{"compound": "KTlTe", "space_group": "C2/m", "system": "(010) face", "method": "ML-r²SCAN", "surface energy [J/m^2]": 0.17}